crystal  symmetry  case  theory  remark  ε(0/-) − E_v [eV]
stannite CdCu2GeTe4  -  Cl at the Te position  ML-hybrid DFT (HSE06)  further charges may be stable  0.56
rhenium(III) iodide  P21/m  O at the I position  ML-hybrid DFT (HSE06)  further charges may be stable  0.97
boron antimonide  F-43m  Co at the Sb position  ML-DFT (r2SCAN)  further charges may be stable  0.38
ZnBe3Li8Ge4S16  R32  Ge monovacancy  ML-r2SCAN with HSE06 band edges  further charges may be stable  2.36
zinc diphosphide  P21/c  Ge at the P position  ML-r2SCAN with HSE06 band edges  further charges may be stable  0.87
ZnY2Se4  Pnma  Se antisite on the Zn site  ML-r2SCAN with HSE06 band edges  further charges may be stable  1.41
RuFeTiSi  F-43m  Nb at the Si position  ML-r2SCAN with HSE06 band edges  further charges may be stable  0.80
HfZrO4  Cmmm  Hf vacancy  ML-r2SCAN with HSE06 band edges  further charges may be stable  1.13
ReLi5O6  C2/m  Ta at the Re position  ML-r2SCAN with HSE06 band edges  further charges may be stable  1.20
Ag4SiP8  I41/a  Si monovacancy  ML-hybrid DFT (HSE06)  further charges may be stable  0.76
BeSiN2  Pna21  Zr on Be's site  ML-r2SCAN with HSE06 band edges  further charges may be stable  5.62
tungsten disulphide  P63/mmc  P at the S position  ML-r2SCAN+rVV10 with HSE06 band edges  further charges may be stable  0.07
Al4GaN5  Imm2  Mg at the Al position  ML-r2SCAN with HSE06 band edges  further charges may be stable  0.98
indium orthoborate  R-3c  F at the O position  ML-hybrid DFT (HSE06)  further charges may be stable  4.60
Sn3P4  P-43m  O at the P position  ML-hybrid DFT (HSE06)  further charges may be stable  0.86
MgBa2As2  Cmc21  Rh at the As position  ML-hybrid DFT (HSE06)  further charges may be stable  0.86
ScAl7N8  Cm  Mg on Sc's site  ML-DD-RSH-CAM  further charges may be stable  1.44
lead zirconate titanate 50/50  R3m  Nb at the Ti position  ML-r2SCAN with HSE06 band edges  further charges may be stable  3.55
palladium(IV) chloride  Fdd2  O at the Cl position  ML-hybrid DFT (HSE06)  further charges may be stable  1.70
DyPS4  I41/acd  Ni at the Dy position  ML-r2SCAN with HSE06 band edges  further charges may be stable; 4f levels left out  1.21
LiInGeRhO6  P-1  P at the O position  ML-hybrid DFT (HSE06)  further charges may be stable  1.55
CsRbB2F8  R-3m  F self-interstitial  ML-r2SCAN with HSE06 band edges  further charges may be stable  3.54
NaMgP  P4/nmm  Mg on P's site  ML-hybrid DFT (HSE06)  further charges may be stable  1.71
Sr11B3N21  Pcca  Si at the B position  ML-hybrid DFT (HSE06)  further charges may be stable  1.60
Ir2BiSbS2  P21  vanadium at the Ir position  ML-r2SCAN with HSE06 band edges  further charges may be stable  0.74
K6TeBr4  Cmcm  Br antisite on the Te site  ML-r2SCAN+rVV10 with HSE06 band edges  further charges may be stable  2.67
AgCsSe4  P212121  Ag monovacancy  ML-hybrid DFT (HSE06)  further charges may be stable  0.43
GaZnLiAs2  P-4m2  Ga monovacancy  ML-r2SCAN+rVV10 with HSE06 band edges  further charges may be stable  0.10
Nb2Se9  P-1  Sb on Se's site  ML-r2SCAN+rVV10 with HSE06 band edges  further charges may be stable  0.69
RaB6  Pm-3m  B monovacancy  ML-hybrid DFT (HSE06)  further charges may be stable  0.92
RuLi6H8  Fm-3m  Li monovacancy  ML-hybrid DFT (HSE06)  further charges may be stable  0.67
cadmium silicon diphosphide chalcopyrite  -  Mn at the Si position  ML-hybrid DFT (HSE06)  further charges may be stable  0.62